compound; theory; remark; gate threshold voltage shift [V]
amorphous SiO2/HfO2 with a dipole layer of Sn oxide; ML-r2SCAN; "a learned potential made the glass; this method failed a lab check; the HfO2 is largely crystalline"; -0.016
amorphous SiO2/HfO2 with an oxide layer of 50% B and 50% Gd; ML-r2SCAN; "a learned potential made the glass; this method failed a lab check; the HfO2 is largely crystalline"; -0.315
a-SiO2/a-HfO2 interface with Al–Gd oxide interlayer (cation ratio 75:25); ML-r2SCAN; "a learned potential made the glass; this method failed a lab check; the HfO2 is largely crystalline"; -0.046
a-SiO2/a-HfO2 interface with Lu–In oxide interlayer (cation ratio 50:50); ML-r2SCAN; "a learned potential made the glass; this method failed a lab check; the HfO2 is largely crystalline"; -0.173
amorphous SiO2/HfO2 with an oxide layer of 50% Gd and 50% Li, at 3.6×10¹⁴ cations/cm²; ML-r2SCAN; "a learned potential made the glass; this method failed a lab check; the HfO2 is largely crystalline"; -0.703
a-SiO2/a-HfO2 interface with Ti–Ag oxide interlayer (cation ratio 75:25); ML-r2SCAN; "a learned potential made the glass; this method failed a lab check; the HfO2 is largely crystalline"; -0.377
a-SiO2/a-HfO2 interface with Gd–Yb oxide interlayer (cation ratio 75:25); ML-r2SCAN; "a learned potential made the glass; this method failed a lab check; the HfO2 is largely crystalline"; -0.418
a-SiO2/a-HfO2 interface with Mo–Gd oxide interlayer (cation ratio 75:25); ML-r2SCAN; "a learned potential made the glass; this method failed a lab check; the HfO2 is largely crystalline"; -0.271
a-SiO2/a-HfO2 interface with B–Al oxide interlayer (cation ratio 75:25); ML-r2SCAN; "a learned potential made the glass; this method failed a lab check; the HfO2 is largely crystalline"; -0.107
a-SiO2/a-HfO2 interface with Al–V oxide interlayer (cation ratio 75:25); ML-r2SCAN; "a learned potential made the glass; this method failed a lab check; the HfO2 is largely crystalline"; 0.123
a-SiO2/a-HfO2 interface with Tb–Sn oxide interlayer (cation ratio 50:50); ML-r2SCAN; "a learned potential made the glass; this method failed a lab check; the HfO2 is largely crystalline"; -0.215
a-SiO2/a-HfO2 interface with Sc–Y oxide interlayer (cation ratio 75:25); ML-r2SCAN; "a learned potential made the glass; this method failed a lab check; the HfO2 is largely crystalline"; -0.188